Task: estimate the ML-DFT-r2SCAN result for La9Hg3RuAuO7 (Pmma).
Answer: formation energy -2.4 eV/atom

Task: estimate the ML-DFT-r2SCAN result for non-crystalline Y0.72Ga0.28OxNy (N/(N+O) = 0.12) (remark: a learned potential made the glass).
Answer: predicted gap with tail states 3.1 eV

Task: estimate the ML-r2SCAN+rVV10 result for amorphous Ga38Zn33Ta29 oxide (remark: a learned potential made the glass).
Answer: formation energy -2.3 eV/atom

Q: What does ML-DFT-r2SCAN give for PtLaSi (#109)?
A: The plasma frequency is 3.2 eV.

Q: What does ML-DFT-r2SCAN give for PbV12O30 (P1)?
A: The predicted band gap is 0.0 eV.

Task: estimate the ML-r2SCAN+rVV10 result for the (100) facet of Ti2CsS4 (#12).
Answer: surface energy 0.3 J/m2

Q: What does ML-DFT-r2SCAN give for SnZnNa2Te4 (#82) (temperature: 300)?
A: The mean lattice thermal conductivity with one isotope of each element at 300 K by the Boltzmann equation in r2SCAN is 0.7 W/(m K).

Task: estimate the ML-r2SCAN+rVV10 with HSE06 band edges result for an I4/mmm CaO2(001)/Pm-3m BaSnO3(100) heterostructure, lattice match 2.
Answer: valence offset (film less substrate) 0.3 eV

Task: estimate the ML-DFT-r2SCAN result for the (112) surface of La5ScIn6 (Immm).
Answer: surface energy 0.8 J/m2

Task: estimate the ML-DFT-r2SCAN result for a neutral K vacancy in KAu2Sn3 (P6/mmm) (K-rich).
Answer: formation energy 1.8 eV

Q: What does ML-DFT-r2SCAN give for Al4CuPtBa2 (#38)?
A: The bulk modulus is 54 GPa.

Task: estimate the ML-r2SCAN with HSE06 band edges result for a boron-on-barium antisite defect (B_Ba) in BaB2O4 (#11) (remark: further charges may be stable).
Answer: transition level above valence band (+1/0) 3.7 eV

Task: estimate the ML model of the study of adsorption in HSE06 (starting from r2SCAN+rVV10's structures) result for the (10-10) surface of PdPt15Rh2 (R-3).
Answer: adsorption energy of O by HSE06 1.2 eV

Task: estimate the ML-DFT-r2SCAN result for a neutral Y vacancy in YPd9Zn2 (P4/mmm) (Y-rich).
Answer: formation energy 4.8 eV

Task: estimate the ML-DFT-HSE06 result for interstitial nitrogen (N_i) in Sr3BN3 (#123) (remark: further charges may be stable).
Answer: transition level above valence band (0/-1) 0.9 eV

Task: estimate the ML-DFT-r2SCAN result for the (100) facet of Pd2PtV (#4).
Answer: surface energy 1.8 J/m2

Q: What does ML-r2SCAN+rVV10 with HSE06 band edges give for I4/mcm Ni2B(110)/F-43m Li2AgSb(110) (remark: this method failed a lab check)?
A: The electron barrier is 0.9 eV.

Task: estimate the ML-DFT-r2SCAN result for crystalline MoAlN2 on amorphous HfO2, with 4.5 interfacial O atoms per nm² (remark: a learned potential made the glass; this method failed a lab check).
Answer: effective work function 4.7 eV

Q: What does ML-DFT-HSE06 give for TcAlLi2O6 (#146)?
A: The predicted band gap is 2.4 eV.

Q: What does ML-r2SCAN+rVV10 give for LuLiP2S6 (#15)?
A: The formation energy is -1.0 eV/atom.

Task: estimate the ML-r2SCAN+rVV10 with HSE06 band edges result for Pnma SrSnO3(101) on I4/mmm Tb2O2Te(101) (remark: 4f levels left out).
Answer: valence offset (film less substrate) -2.9 eV

Q: What does ML-DFT-HSE06 give for a vacant nitrogen site (Va_N) in TiMg3SrN4 (#81) (remark: further charges may be stable)?
A: The transition level above valence band (+1/0) is 2.7 eV.

Task: estimate the ML-r2SCAN+rVV10 with HSE06 band edges result for a F-43m LiAlSi(110)/F-43m GaAs(110) heterostructure.
Answer: valence offset (film less substrate) 0.5 eV

Task: estimate the ML-DFT-r2SCAN result for PtAs3S2Te6 (C2/m).
Answer: shear modulus 15 GPa